Estimated by a model fitted to DFT

## cubic ZrRh₃ (111) on trigonal hafnium disulfide (0001)
ML-r2SCAN+rVV10 results
remark: this method failed a lab check: work of separation
separation work: 1.7 J m-2

## β′-NbRu (101) on tetragonal InGaSb₂ (100) [zincblende (110)]
ML-r2SCAN+rVV10 results
remark: this method failed a lab check: work of separation
separation work: 2.27 J m-2

## orthorhombic titanium monosilicide (110) on cubic Sc₄C₃ (110)
ML-r2SCAN+rVV10 results
remark: this method failed a lab check: work of separation
separation work: 2.67 J m-2

## β-PbF₂ (111) on L-Mg₂NF (101)
ML-r2SCAN+rVV10 results
separation work: 0.97 J m-2

## cubic yttrium dititanate (100) on cubic rubidium bromide (100)
ML-r2SCAN+rVV10 results
separation work: 0.64 J m-2

## cubic LaMg₂ (110) on marcasite-type nickel diantimonide (010)
ML-r2SCAN+rVV10 results
separation work: 2.12 J m-2

## tetragonal BaNb₄O₆ (100) on monoclinic neodymium diselenide (100)
ML-r2SCAN+rVV10 results
remark: this method failed a lab check: work of separation
separation work: 1.9 J m-2

## Cmcm ZrTe5(021) on Im-3m Mo(110)
ML-r2SCAN+rVV10 results
separation work: 2.25 J m-2

## tetragonal barium titanate (210) on cubic zinc ferrite (110)
ML-r2SCAN+rVV10 results
separation work: 1.56 J m-2

## CsCl-type thorium monotelluride (111) on hexagonal ZrNi₃ (0001)
ML-r2SCAN+rVV10 results
separation work: 3.52 J m-2

## cubic calcium sulfide (100) on vacancy-ordered double perovskite cesium zirconium chloride (110)
ML-r2SCAN+rVV10 results
separation work: 0.18 J m-2

## bcc tungsten (111) on monoclinic Gd₃BiO₃ (201̄)
ML-r2SCAN+rVV10 results
remark: this method failed a lab check: work of separation
separation work: 3.11 J m-2

## cubic LaRu₂ (111) on trigonal silica (101̄0)
ML-r2SCAN+rVV10 results
remark: this method failed a lab check: work of separation
separation work: 3.15 J m-2

## tetragonal Y₂BiO₂ (101) on cubic thorium mononitride (100)
ML-r2SCAN+rVV10 results
separation work: 1.73 J m-2

## tetragonal TiGa₃ (101) on monoclinic zirconia (111̄)
ML-r2SCAN+rVV10 results
remark: this method failed a lab check: work of separation
separation work: 1.1 J m-2

## hexagonal Pt₂Ge (101̄0) on hexagonal hafnium (101̄1)
ML-r2SCAN+rVV10 results
separation work: 4.78 J m-2

## fcc cobalt (111) on α-CdP₂ (100)
ML-r2SCAN+rVV10 results
remark: this method failed a lab check: work of separation
separation work: 1.65 J m-2

## hexagonal tungsten carbide (101̄0) on bcc chromium (110)
ML-r2SCAN+rVV10 results
separation work: 5.32 J m-2

## interface between calcium (111) and germanium dioxide (0001) (quartz type)
ML-r2SCAN+rVV10 results
remark: this method failed a lab check: a work of adhesion's change between two substrates
ideal work of separation (W_sep): 1.67 J m-2

## orthorhombic V₃B₄ (001) on tetragonal CuMnAs (100)
ML-r2SCAN+rVV10 results
separation work: 3.47 J m-2

## interface between Cu₃Au (111) and scheelite-structured YLF (112)
ML-r2SCAN+rVV10 results
remark: this method failed a lab check: a work of adhesion's change between two substrates
ideal work of separation (W_sep): 0.42 J m-2

## Fm-3m HoS(100) on Pnnm CuSe2(001)
ML-r2SCAN+rVV10 results
separation work: 1.37 J m-2

## cubic calcium oxide (100) on tetragonal praseodymium oxytelluride (101)
ML-r2SCAN+rVV10 results
separation work: 0.7 J m-2

## orthorhombic Sr₃P₄ (110) on tetragonal cadmium tin phosphide (100)
ML-r2SCAN+rVV10 results
separation work: 1.01 J m-2

## CrB-type nickel monoboride (111) on rhombohedral aluminum fluoride (011̄2)
ML-r2SCAN+rVV10 results
remark: this method failed a lab check: work of separation
separation work: 0.24 J m-2

## orthorhombic Y₃Ge₄ (001) on cubic rubidium telluride (111)
ML-r2SCAN+rVV10 results
remark: this method failed a lab check: work of separation
separation work: 0.62 J m-2

## Sr(111) on LaScO3(001) (orthorhombic perovskite structure)
ML-r2SCAN+rVV10 results
remark: this method failed a lab check: a work of adhesion's change between two substrates
ideal work of separation (W_sep): 0.8 J m-2

## tetragonal tantalum arsenide (001) on hexagonal Y₅Ge₃ (101̄0)
ML-r2SCAN+rVV10 results
separation work: 3.29 J m-2

## I4/m Nb5Te4(110) on Fd-3m TiW(100) [bcc (100)]
ML-r2SCAN+rVV10 results
separation work: 1.99 J m-2

## hexagonal niobium diboride (101̄1) on B₂₇-TiB (210)
ML-r2SCAN+rVV10 results
separation work: 3.77 J m-2

## interface between gold (111) and wurtzite-structured aluminum nitride (101̄0)
ML-r2SCAN+rVV10 results
remark: this method failed its lab check
ideal work of separation (W_sep): 1.88 J m-2

## Fm-3m ScB12(110) on I4/mmm In(110)
ML-r2SCAN+rVV10 results
separation work: 2.07 J m-2